Estimates for ideal, clean interfaces

| Formula | Method | Remark | Result |
|---|---|---|---|
| film of TaON (100) (P2$_{1}$/c) on Sr$_{3}$BiN (100) (Pm$\bar{3}$m) | ML-estimated r²SCAN+rVV10 | - | interface separation energy 2 J/m2 |
| Ba (110) on top of Sr$_{2}$TiO$_{4}$ (001) | ML-estimated r²SCAN+rVV10 | this method failed a lab check: a work of adhesion's change between two substrates | work of interfacial separation per unit area 0.69 J/m2 |
| film of TiSe (10$\bar{1}$0) (P6$_{3}$/mmc) on TiB (001) (Pnma) | ML-estimated r²SCAN+rVV10 | - | interface separation energy 2.65 J/m2 |
| film of Al (111) (Fm$\bar{3}$m) on Rh (110) (Fm$\bar{3}$m) | ML-estimated r²SCAN+rVV10 | - | interface separation energy 5.37 J/m2 |
| Pnma GeSe(100) on R-3m NaYS2(0001) | ML-estimated r²SCAN+rVV10 | - | interface separation energy 0.36 J/m2 |
| Al (111) on top of ScPO$_{4}$ (100) | ML-estimated r²SCAN+rVV10 | this method failed a lab check: a work of adhesion's change between two substrates | work of interfacial separation per unit area 0.49 J/m2 |
| film of Pt$_{3}$Si (110) (C2/m) on BaSiO$_{3}$ (001) (P2$_{1}$2$_{1}$2$_{1}$) | ML-estimated r²SCAN+rVV10 | this method failed a lab check: work of separation | interface separation energy 1.22 J/m2 |
| film of InTe (110) (Fm$\bar{3}$m) on NdZn (100) (Pm$\bar{3}$m) | ML-estimated r²SCAN+rVV10 | - | interface separation energy 2 J/m2 |
| film of CaAg (001) (Cmcm) on V (111) (Im$\bar{3}$m) | ML-estimated r²SCAN+rVV10 | - | interface separation energy 2.34 J/m2 |
| film of Sr (10$\bar{1}$0) (P6$_{3}$/mmc) on C (0001) (P6$_{3}$/mmc) | ML-estimated r²SCAN+rVV10 | - | interface separation energy 0.83 J/m2 |
| film of RuAl (111) (Pm$\bar{3}$m) on Pt (111) (Fm$\bar{3}$m) | ML-estimated r²SCAN+rVV10 | - | interface separation energy 4.72 J/m2 |
| film of CuNbO$_{3}$ (021) (C2/m) on SrCaSi (001) (Pnma) | ML-estimated r²SCAN+rVV10 | - | interface separation energy 2.14 J/m2 |
| film of GaAs (110) (F$\bar{4}$3m) on Al$_{2}$TiO$_{5}$ (010) (Cmcm) | ML-estimated r²SCAN+rVV10 | - | interface separation energy 0.38 J/m2 |
| film of TaGe$_{2}$ (10$\bar{1}$1) (P6$_{2}$22) on PdCu$_{3}$ (100) (Pm$\bar{3}$m) | ML-estimated r²SCAN+rVV10 | - | interface separation energy 3.11 J/m2 |
| TiAl (101) on top of B-terminated VB$_{2}$ (0001) | ML-estimated r²SCAN+rVV10 | this method has passed no lab check, and failed one on pairs that react | work of interfacial separation per unit area 4.87 J/m2 |
| Fm-3m Al(100) on Pmc21 AlInN2(010) [wurtzite (10-10)] | ML-estimated r²SCAN+rVV10 | this method failed a lab check: work of separation | interface separation energy 2.31 J/m2 |